{"compound": "BaGeAl2O6", "space_group": "R-3", "system": "evaluated at temperature T = 300 K", "method": "ML-r2SCAN", "isotopically pure lattice thermal conductivity [W/(m K)]": 8.5}
{"compound": "bilayer Ta2PSe2", "method": "ML-r²SCAN+rVV10", "remark": "this method failed a lab check", "work of separation [J/m²]": 0.382}